# A fitted model's guesses for materials that may not exist (not first-principles results)

Compound & Symmetry & Functional & Result \\
\hline
Sr2Ag5Al3 & Ibam & ML-DFT (r2SCAN) & bulk resistivity times mean free path along the axis where the product is largest 28.4 ×10⁻¹⁶ Ω m² \\
Zr10In3Bi3 & P-62m & ML-DFT (r2SCAN) & N(EF) including spin-orbit coupling 0.520 per eV per atom \\